crystal; symmetry; theory; average acoustic velocity [km s⁻¹]
Rh2AsSn4; R-3m; ML-r2SCAN meta-GGA; 2.3
InSnS3; P-31m; ML-r2SCAN+rVV10; 2.0
Sc5S6; C2/m; ML-r2SCAN meta-GGA; 4.7
tetragonal EuAgOS; #129; ML-r2SCAN meta-GGA; 2.4
monoclinic cesium diuranate; #12; ML-r2SCAN meta-GGA; 2.1
orthorhombic Ga4Ge2Pd4C3; #44; ML-r2SCAN meta-GGA; 2.8
rhombohedral Zr6Ge3MoC4; #160; ML-r2SCAN meta-GGA; 4.2
Ba2PdSb6; P-3m1; ML-r2SCAN+rVV10; 1.7
cubic CuIn3 intermetallic; #221; ML-r2SCAN meta-GGA; 1.6
tetragonal SrAl6Te3Pt3; #139; ML-r2SCAN meta-GGA; 2.2
ThCo2Si2; P4/nmm; ML-r2SCAN meta-GGA; 3.5
rhombohedral Ti2Mg2Pt3 intermetallic; #166; ML-r2SCAN meta-GGA; 2.7
rhombohedral YNi2SnO6 (yttrium nickel tin oxide); #146; ML-r2SCAN+U; 3.8
Hf10Al9Pd8Pt9Rh12; P-1; ML-r2SCAN meta-GGA; 2.7
monoclinic La4Pt2Zn3 intermetallic; #12; ML-r2SCAN meta-GGA; 1.8
tetragonal BaY2MgS5 (barium yttrium magnesium sulfide); #140; ML-r2SCAN meta-GGA; 3.3